Values estimated by a neural network for possibly hypothetical materials:

formula & space group & method & predicted E$_{gap}$ [eV] \\
\hline
Ca3Ac4O9 & R3 & ML-GW (G0W0 from r²SCAN) & 5.08 \\
monoclinic Fe4 Mn8 O21 Zn7 & C2/m & ML-HSE06 & 1.84 \\